## zinc in cobalt at 700 K
ML-r2SCAN results
grain boundary segregation free energy: -0.15 eV

## Sc in Cu at 750 K
ML-r2SCAN results
grain boundary segregation free energy: -0.79 eV

## bismuth in tungsten at 550 K
ML-r2SCAN results
grain boundary segregation free energy: -2.33 eV

## cadmium in aluminum at 650 K
ML-r2SCAN results
grain boundary segregation free energy: -0.37 eV

## sodium in aluminum at 800 K
ML-r2SCAN results
grain boundary segregation free energy: -0.76 eV

## bromine in tantalum at 600 K
ML-r2SCAN results
grain boundary segregation free energy: -1.57 eV

## potassium in silver at 700 K
ML-r2SCAN results
grain boundary segregation free energy: -0.80 eV

## Tl in Cu at 900 K
ML-r2SCAN results
grain boundary segregation free energy: -0.72 eV

## Pd in Co at 900 K
ML-r2SCAN results
grain boundary segregation free energy: -0.31 eV

## iridium in platinum at 600 K
ML-r2SCAN results
grain boundary segregation free energy: 0.05 eV

## lithium in iridium at 600 K
ML-r2SCAN results
grain boundary segregation free energy: -0.37 eV

## zinc in nickel at 600 K
ML-r2SCAN results
grain boundary segregation free energy: -0.17 eV

## phosphorus in rhodium at 750 K
ML-r2SCAN results
grain boundary segregation free energy: -1.46 eV

## titanium in copper at 500 K
ML-r2SCAN results
grain boundary segregation free energy: -0.45 eV

## iridium in aluminum at 450 K
ML-r2SCAN results
grain boundary segregation free energy: -0.63 eV

## Sb dissolved in Co (hcp) at 400 K
ML-r2SCAN results
grain boundary segregation free energy: -0.62 eV

## Tl in Al at 650 K
ML-r2SCAN results
grain boundary segregation free energy: -0.75 eV

## Zn in Pt at 700 K
ML-r2SCAN results
grain boundary segregation free energy: 0.02 eV

## As in Ru at 700 K
ML-r2SCAN results
grain boundary segregation free energy: -0.94 eV

## ruthenium in palladium at 550 K
ML-r2SCAN results
grain boundary segregation free energy: -0.17 eV

## chromium in rhodium at 850 K
ML-r2SCAN results
grain boundary segregation free energy: -0.11 eV

## osmium in palladium at 650 K
ML-r2SCAN results
grain boundary segregation free energy: -0.19 eV

## C in Co at 500 K
ML-r2SCAN results
grain boundary segregation free energy: -0.68 eV

## lithium in rhodium at 650 K
ML-r2SCAN results
grain boundary segregation free energy: -0.27 eV